Compound	Method	Remark	Conduction band offset of the second layer with respect to the first layer [eV]
LaAlₓY₁₋ₓO₃ (x = 0.25)/YGaₓLu₁₋ₓO₃ (x = 0.25) heterojunction, pseudomorphic on BaHf₀.₂₅Ge₀.₇₅O₃(001)	an ML model of a dielectric-dependent hybrid+SOC	this method failed a lab check	-0.55
β-(AlₓGa₁₋ₓ)₂O₃ (x = 0.75)/β-Al₁.₂₅In₀.₂₅Ga₀.₅O₃ heterojunction, pseudomorphic on β-In₀.₂₅Ga₁.₇₅O₃(−201)	an ML model of a dielectric-dependent hybrid+SOC	this method failed a lab check	-0.38
PbTiO3/CaTiO3 on SrTiO3(001)	an ML model of a dielectric-dependent hybrid+SOC	this method failed a lab check	0.30
K0.5Na0.5Ta0.75Sb0.25O3/LaAlO3 on NdGaO3(001)	an ML model of a dielectric-dependent hybrid+SOC	this method failed a lab check	1.36
LaₓBi₁₋ₓScO₃ (x = 0.5)/bismuth scandate heterojunction, pseudomorphic on SrZrO₃(001)	an ML model of a dielectric-dependent hybrid+SOC	this method failed a lab check	-0.29
CaₓPb₁₋ₓTiO₃ (x = 0.5)/KTaₓNb₁₋ₓO₃ (x = 0.5) heterojunction, pseudomorphic on SrTiO₃(001)	an ML model of a dielectric-dependent hybrid+SOC	this method failed a lab check	-0.38
Sr₀.₅Pb₀.₅Zr₀.₇₅Sn₀.₂₅O₃/BaₓSr₁₋ₓHfO₃ (x = 0.5) heterojunction, pseudomorphic on Sr₀.₅Pb₀.₅Zr₀.₅Sn₀.₅O₃(001)	an ML model of a dielectric-dependent hybrid+SOC	this method failed a lab check	0.46
BaₓSr₁₋ₓHfO₃ (x = 0.5)/SrₓPb₁₋ₓTiO₃ (x = 0.5) heterojunction, pseudomorphic on NdScO₃(001)	an ML model of a dielectric-dependent hybrid+SOC	this method failed a lab check	-1.98
K₀.₅Na₀.₅Ta₀.₅Nb₀.₅O₃/strontium zirconate heterojunction, pseudomorphic on KNbO₃(001)	an ML model of a dielectric-dependent hybrid+SOC	this method failed a lab check	2.16
potassium niobate/silver niobate heterojunction, pseudomorphic on Ba₀.₅Pb₀.₅TiO₃(001)	an ML model of a dielectric-dependent hybrid+SOC	this method failed a lab check	0.04
PbHfₓSn₁₋ₓO₃ (x = 0.25)/calcium titanate heterojunction, pseudomorphic on LSAT(001)	an ML model of a dielectric-dependent hybrid+SOC	this method failed a lab check	-0.10
β-In0.25Ga1.75O3/β-AlIn0.5Ga0.5O3 on β-Al0.75In0.25GaO3(010)	an ML model of a dielectric-dependent hybrid+SOC	this method failed a lab check	0.27
β-Al1.5In0.5O3/β-Ga2O3 on β-Al0.25In0.25Ga1.5O3(010)	an ML model of a dielectric-dependent hybrid+SOC	this method failed a lab check	-0.84
β-Al₀.₂₅In₀.₂₅Ga₁.₅O₃/β-(AlₓGa₁₋ₓ)₂O₃ (x = 0.625) heterojunction, pseudomorphic on β-Ga₂O₃(010)	an ML model of a dielectric-dependent hybrid+SOC	this method failed a lab check	1.29
β-AlGaO3/β-Al0.25In0.25Ga1.5O3 on β-Al0.5Ga1.5O3(001)	an ML model of a dielectric-dependent hybrid+SOC	this method failed a lab check	-0.96
CaSnO3/LaSc0.75Lu0.25O3 on SrHf0.5Ti0.5O3(001)	an ML model of a dielectric-dependent hybrid+SOC	this method failed a lab check	2.50